# Predictions of a model fitted to DFT for real and hypothetical materials

At the ML-r2SCAN+U level, K2CrO3(PO4) in #8 shows an electron band mass of 18 m0.
At the ML-r2SCAN meta-GGA level, Hg3Bi3Au3Cl2O8 in P-1 shows an electron band mass of 0.6 m0.
According to ML-r2SCAN meta-GGA, ordered KYSiTe0.5S3.5 in #36 has an electron band mass of 1.1 m0.
According to ML-r2SCAN+U, Na14Ba2O9 in #147 has an electron band mass of 0.4 m0.
At the ML-r2SCAN+rVV10 level, Tb(NO3)3 in #14 shows an electron band mass of 4 m0.
At the ML-r2SCAN+U level, CdCoSnO4 in #74 shows an electron band mass of 0.26 m0.
According to ML-r2SCAN+rVV10, BaSeS3 in #33 has an electron band mass of 0.7 m0.
According to ML-r2SCAN meta-GGA, Sr2InRhO5 in #107 has an electron band mass of 0.6 m0.
According to ML-r2SCAN+rVV10, Sb(SeO3)I in #14 has an electron band mass of 1.1 m0.
According to ML-r2SCAN+rVV10, C18H20Cu2I2N2O4S2 in #2 has an electron band mass of 8 m0.
At the ML-r2SCAN meta-GGA level, CrSi2N4 in #160 shows an electron band mass of 2.8 m0.
At the ML-r2SCAN meta-GGA level, Cs2Mn(N3)4 in #29 shows an electron band mass of 16 m0.